Surrogate-model predictions

3C-SiC, C-vacancy-assisted migration of C-site Co, 3+ charge state by ML-predicted r2SCAN => migration barrier 5.26 eV
cubic Sc2O3, Se_O–Co_i center by estimated HSE06 (remark: shallow levels aren't counted) => transition level above valence band (+3/+2) 1.38 eV
m-HfO2, C_O–Cr_i center by estimated HSE06 => binding energy (positive if they attract) (C_O(+3) + Cr_i(+1) → C_O–Cr_i(+4)) 0.52 eV
cubic BN, V_N–Li_i center by ML-HSE06 => binding energy (positive if they attract) (Fermi level at the valence band's top) -0.79 eV
β-Ga2O3 (C2/m), Mo on Ga's site next to Sr on Ga's site by estimated HSE06 (remark: shallow levels aren't counted) => transition level above valence band (+1/0) 2.42 eV
c-In2O3, V_O–Ni_i center by estimated HSE06 (remark: shallow levels aren't counted) => transition level above valence band (+4/+2) 1.3 eV
zinc-blende ZnSe, Br_Se–Cl_i center by ML-estimated HSE06 => binding energy (positive if they attract) (Br_Se(+1) + Cl_i(-1) → Br_Se–Cl_i(0)) 0.65 eV
2H-WS2, Se_S–Zr_W center by ML-HSE06 => binding energy (positive if they attract) (Se_S(0) + Zr_W(-2) → Se_S–Zr_W(-2)) -0.04 eV
wurtzite AlN (No. 186), Li_Al–Na_Al center by ML-HSE06 (remark: shallow levels aren't counted) => transition level above valence band (-2/-3) 2.31 eV
α-SnO (P4/nmm), Ba on Sn's site next to Si on O's site by ML-estimated HSE06 (remark: shallow levels aren't counted) => transition level above valence band (+1/0) 0.45 eV
monoclinic ZrO2 (P21/c), Fe on Zr's site next to Sr on Zr's site by ML-HSE06 (remark: shallow levels aren't counted) => transition level above valence band (0/-1) 1.15 eV
zinc-blende GaP (F-43m), Cd on Ga's site next to Si on P's site by estimated HSE06 (remark: shallow levels aren't counted) => transition level above valence band (-1/-2) 0.6 eV
diamond (C), C_i–Cu_i center by estimated HSE06 => binding energy (positive if they attract) (C_i(-1) + Cu_i(0) → C_i–Cu_i(-1)) 4.52 eV
hexagonal La2O3 (No. 164), N_O–S_O center by ML-predicted HSE06 => binding energy (positive if they attract) (N_O(+3) + S_O(+2) → N_O–S_O(+5)) 1.26 eV
molybdenite (MoS2) (No. 194), Re_Mo–Cr_i center by surrogate HSE06 (remark: shallow levels aren't counted) => transition level above valence band (+3/+2) 0 eV
monoclinic InGaZnO4 (No. 10), As_O–H_i center, chemically ordered alloy by ML-HSE06 => binding energy (positive if they attract) (As_O(0) + H_i(+1) → As_O–H_i(+1)) 0.26 eV